Estimated by a model fitted to DFT

At the surrogate HSE06 level, Lu replacing a Zr atom next to P substituting for O in Hf0.5Zr0.5O2 in hafnia's polar orthorhombic form, with Hf and Zr in alternate (001) planes shows a binding energy of the complex formed via Lu_Zr(-1) + P_O(+1) → Lu_Zr–P_O(0) of 0.32 eV.
At the ML-HSE06 level, the nearest-neighbour pair of one Ba atom in place of a host Ge atom and the Cl_i defect in rutile GeO2 shows a E_B (neutral) of 3.9 eV.
According to ML-predicted HSE06, nitrogen on the oxygen site paired with a Mn_i interstitial in MgO [Fm-3m] has a binding energy (positive if they attract) (N_O(0) + Mn_i(+3) → N_O–Mn_i(+3)) of 1.85 eV.
At the ML-estimated HSE06 level, the Sn_Al-Sn_Al pair in alpha-Al2O3 [R-3c] shows a binding energy (positive if they attract) (Sn_Al(+1) + Sn_Al(+1) → Sn_Al–Sn_Al(+2)) of -0.47 eV.
According to ML-estimated HSE06, a nearest-neighbor pair of Ta in place of one Ga atom and Al in place of one Ga atom in InGaZnO4 [P2/m] (an ordered alloy) has a binding energy evaluated at the valence band's top of 0.08 eV.
At the estimated HSE06 level, Si-site Be neighboring Si-site vanadium in 4H-SiC shows an E_bind for (Be_Si–vanadium_Si)′′′ formed from Be_Si′′ + vanadium_Si′ (energy cost of separating the pair) of -0.84 eV.
According to ML-predicted HSE06, In on As's site next to interstitial Cl in CuAu-I ordered InGaAs2 [P-4m2] (an ordered alloy) has a binding energy (Fermi level at the conduction band's bottom) of 0.72 eV.
According to ML-HSE06, a nearest-neighbor pair of interstitial Cl and substitutional C on the As sublattice in zinc-blende GaAs has an energy lowering upon pairing, C_As(-1) + Cl_i(+1) → C_As–Cl_i(0) of 0.9 eV.
At the ML-predicted HSE06 level, interstitial Fe next to interstitial H in zinc-blende AlAs shows a binding energy with the Fermi level at the conduction band's bottom of 0.41 eV.
According to surrogate HSE06, substitutional Mo on the Sn site as a nearest neighbour of a single S atom replacing O in litharge-type SnO has a binding energy (positive if they attract) (Fermi level at mid-gap) of -0.01 eV.
According to ML-predicted HSE06, an interstitial F atom paired with Li at an interstitial site at nearest-neighbour distance in monoclinic HfO2 has a neutral complex dissociation energy of 4.83 eV.
At the surrogate HSE06 level, the Sb_W-Cl_i pair in bulk 2H-WS2 shows an energy released by the reaction Sb_W(-1) + Cl_i(+1) → Sb_W–Cl_i(0) of 0.72 eV.
According to surrogate HSE06, substitutional Si on the F site immediately neighbouring substitutional Si on the Ca site in α-CaF2 has a E_B (neutral) of 6.41 eV.
According to estimated HSE06, a nearest-neighbor pair of an extra, interstitial Li atom and B at a Ti site in anatase TiO2 has a binding energy (Fermi level at the conduction band's bottom) of 0.7 eV.
At the ML-predicted HSE06 level, a complex of C substituting for Ga and Sr at a Ga site in wurtzite GaN shows a binding energy of the pair in charge state 0 of 1.35 eV.
According to ML-estimated HSE06, a single Ca atom replacing Si in the first coordination shell of a vacancy left by a missing Si atom in diamond cubic Si has a fixed-charge binding energy (q = -1) of 3.42 eV.
According to ML-HSE06, a nearest-neighbor pair of a S_C substitution and a gold atom occupying a carbon site in C [Fd-3m] has a binding energy (positive if they attract) (between neutral defects) of 6.32 eV.
According to ML-predicted HSE06, Te replacing a Se atom next to Ti substituting for W in bulk 2H-WSe2 has a binding energy at E_F = mid-gap of 0 eV.
At the surrogate HSE06 level, the Sr_Zr-Co_i pair in monoclinic ZrO2 [P21/c] shows a binding energy with pair and constituents neutral of 5.24 eV.
According to ML-predicted HSE06, the first-neighbour pair formed by F on the O sublattice and a single Mo atom replacing Sr in tetragonal SrTiO3 has a binding energy for all-neutral constituents of 0.16 eV.
According to ML-HSE06, a single Li atom replacing Ce paired with Zr occupying one Ce site at nearest-neighbour distance in ceria (CeO2) [Fm-3m] has a binding energy for Li_Ce(+1) + Zr_Ce(0) → Li_Ce–Zr_Ce(+1) of 0.56 eV.
According to ML-estimated HSE06, one P atom in place of a host Si atom directly beside Ca on the Si sublattice in α-quartz SiO2 has a binding energy with the Fermi level at the valence band's top of 0.21 eV.
According to surrogate HSE06, N on S's site next to interstitial K in bulk 2H-MoS2 has a binding energy of the neutral pair of 1.87 eV.
According to ML-HSE06, Be on the Si sublattice in the first coordination shell of a single O interstitial in beta-Si3N4 has a binding energy (positive if they attract) (Be_Si(-1) + O_i(0) → Be_Si–O_i(-1)) of 1.26 eV.
At the ML-estimated HSE06 level, P on Ge's site next to S on Si's site in SiGe, ordered as zinc blende (the real alloy is random) shows a pair binding energy (P_Ge(+1) + S_Si(0) + e⁻ → P_Ge–S_Si(0)) of 0.99 eV.
According to surrogate HSE06, the B-on-In substitution directly beside the Zn-on-In substitution in zinc-blende InP has a binding energy (positive if they attract) (B_In(0) + Zn_In(-1) → B_In–Zn_In(-1)) of -0.05 eV.
At the estimated HSE06 level, a nearest-neighbor pair of a chromium atom at an interstitial site and tungsten on the indium site in bixbyite In2O3 shows a binding energy (Fermi level at mid-gap) of -1.72 eV.
At the ML-estimated HSE06 level, a nearest-neighbor pair of Se substituting for N and substitutional S on the N sublattice in wurtzite AlN shows a binding energy of the neutral pair of 0.29 eV.
According to surrogate HSE06, the B_Ga-N_O complex in beta-Ga2O3 [C2/m] has a reaction energy gain for B_Ga(0) + N_O(0) → B_Ga–N_O(0) of 0.2 eV.
According to ML-predicted HSE06, a complex of Ni at an interstitial site and an extra Co atom between lattice sites at nearest-neighbour separation in wurtzite ZnO [P63mc] has a binding energy (positive if they attract) (between neutral defects) of 0.16 eV.
According to estimated HSE06, a complex of nitrogen replacing an oxygen atom and silicon in place of one tin atom in cassiterite (SnO2) has a stabilization energy of the pair in N_O(0) + Si_Sn(0) → N_O–Si_Sn(0) of 0.12 eV.
At the ML-estimated HSE06 level, Sb on the Zr sublattice and interstitial Li side by side in zircon (ZrSiO4) shows a complex binding energy for total charge +2 of -0.28 eV.